Approximate values: calculated results with some random noise added.

Q: What is the approximate PBE0 (0/-1) thermodynamic transition level above the valence band edge for an yttrium dopant on a hafnium site complexed with a zirconium dopant on a hafnium site in monoclinic HfO2 (P2_1/c, no. 14)? A: 0.78 eV.
The approximate DFT (r2SCAN) functional places the (+2/+1) thermodynamic transition level above the valence band edge for a boron dopant on a carbon site complexed with a chlorine dopant on a carbon site in 4H-SiC at about 2.1 eV.
Within approximate hybrid DFT (HSE06), the (-1/-2) thermodynamic transition level above the valence band edge for a beryllium dopant on a gallium site complexed with a vacant gallium site in cubic GaAs (remark: Be_Ga–v_Ga can rearrange into a lower defect) comes to about 0.22 eV.
Applied to Na on Sr's site next to Na on Sr's site in tetragonal SrTiO3 (I4/mcm) (remark: sensitive to the host's soft mode; the perfect host can distort, which the reference lacks; the host may rearrange around Na_Sr–Na_Sr(0)), approximate DFT (r2SCAN) gives the (0/-2) thermodynamic transition level above the valence band edge as -0.26 eV.
For Ca on Hf's site next to F on O's site in monoclinic HfO2 (P21/c) (remark: the host may rearrange around Ca_Hf–F_O(+1)), we find the approximate hybrid DFT (HSE06) (+1/-1) thermodynamic transition level above the valence band edge to be 0.43 eV.
The approximate PBE0 result for the (-1/-2) thermodynamic transition level above the valence band edge of a carbon dopant on a silicon site complexed with a sulfur dopant on an oxygen site in α-quartz SiO2 (remark: C_Si–S_O(-2) can rearrange into a lower defect; some electrons of C_Si–S_O(-2) may be the host's own; C_Si–S_O can rearrange into a lower defect; the host may rearrange around C_Si–S_O(-2)) is 7.93 eV.
With approximate PBE0, the (+2/+1) thermodynamic transition level above the valence band edge for a silicon dopant on a zinc site complexed with a vacant zinc site in wurtzite ZnO (P6_3mc, no. 186) is 0.2 eV.
The approximate hybrid DFT (HSE06) data give the (+1/-1) thermodynamic transition level above the valence band edge for a hydrogen interstitial defect in diamond cubic Si (Fd-3m, no. 227) as 0.80 eV.
Question: For a cadmium dopant on a gallium site complexed with a zinc dopant on a gallium site in wurtzite GaN, what is the (-1/-2) thermodynamic transition level above the valence band edge in approximate hybrid DFT (HSE06)? Answer: about 1.7 eV.
The predicted (+1/0) thermodynamic transition level above the valence band edge for an aluminum dopant on a boron site complexed with a carbon dopant on a boron site in h-BN (P6_3/mmc, no. 194), using approximate PBE0, is 4.39 eV.
In this work, the (-2/-3) thermodynamic transition level above the valence band edge for a nitrogen dopant on an oxygen site complexed with a titanium dopant on a hafnium site in HfSiO4 (I4_1/amd, no. 141) at the approximate PBE0 level is about 7.24 eV.
